Estimates from a network trained on simulations for real and hypothetical materials (not simulated directly).

[ML-r²SCAN with spin–orbit coupling] orthorhombic CsZnPH4Br4 (Pnma, no. 62): r2SCAN gap with the coupling = 4.47 eV
[ML-DFT (r2SCAN)] tetragonal SrZr2IrAl (P4/mmm, no. 123): interband ε2 (3 eV) = 13.0